Crystal & Theory & Remark & Electron tunneling barrier [eV] \\
\hline
GaN–a-Y0.6Ge0.4O1.3 interface & ML-r2SCAN with hybrid band edges & a learned potential made the glass; this method failed a lab check & 1.3 \\